Estimates from a network trained on simulations:

[ML-r2SCAN+rVV10] AsCa₂I (R3̄m): effective mass of electrons = 0.45 m₀
[ML-r2SCAN+U] AgCrF₁₀Rb₂ (Immm): effective mass of electrons = 9.8 m₀
[ML-r²SCAN] Ra2SnF8 (C2/m): effective mass of electrons = 0.69 m₀
[ML-r²SCAN] NaZnGaF6 (P-31c): effective mass of electrons = 0.56 m₀
[ML-r²SCAN] Gd3NbO7 (P1): effective mass of electrons = 4.0 m₀
[ML-r²SCAN] GaInSe₃ (Cm): effective mass of electrons = 0.169 m₀
[ML-r2SCAN+rVV10] KCl (Pm-3m): effective mass of electrons = 0.42 m₀
[ML-r2SCAN+rVV10] K2SiS3 (P4/mbm): effective mass of electrons = 0.91 m₀